Estimated by a model fitted to DFT

PtTe(0001) on a Ba2BiSbO6(0001) substrate / ML-estimated r2SCAN+rVV10 (remark: this method failed a lab check: work of separation) / work of interfacial separation: 0.4 J/m²
Zn(0001) on a Cu3Ge(100) substrate / ML-estimated r2SCAN+rVV10 / work of interfacial separation: 1.9 J/m²